{"compound": "amorphous ZrO2 with a crystalline GaNb overlayer", "method": "ML-r2SCAN", "remark": "a learned potential made the glass; this method failed a lab check", "effective work function [eV]": 3.87}
{"compound": "amorphous Al2O3 with a crystalline TaAgC2 overlayer", "method": "ML-r2SCAN", "remark": "a learned potential made the glass; this method failed a lab check", "effective work function [eV]": 4.25}
{"compound": "amorphous HfO2 with a CaPd overlayer", "method": "ML-r2SCAN", "remark": "a learned potential made the glass; this method failed a lab check", "effective work function [eV]": 3.34}
{"compound": "Nb3In on amorphous SiO2", "method": "ML-r2SCAN", "remark": "a learned potential made the glass; this method failed a lab check", "effective work function [eV]": 4.10}
{"compound": "MoRh on amorphous HfSiO4", "method": "ML-r2SCAN", "remark": "a learned potential made the glass; this method failed a lab check", "effective work function [eV]": 4.48}
{"compound": "amorphous Al2O3 with a largely disordered Zr3Ir overlayer, interfacial oxygen 7 nm⁻²", "method": "ML-r2SCAN", "remark": "a learned potential made the glass; this method failed a lab check", "effective work function [eV]": 3.45}
{"compound": "amorphous ZrO2 with a NbPt overlayer", "method": "ML-r2SCAN", "remark": "a learned potential made the glass; this method failed a lab check", "effective work function [eV]": 4.15}
{"compound": "amorphous HfO2 with an Ir3Os overlayer, interfacial oxygen 2 nm⁻²", "method": "ML-r2SCAN", "remark": "a learned potential made the glass; this method failed a lab check", "effective work function [eV]": 5.00}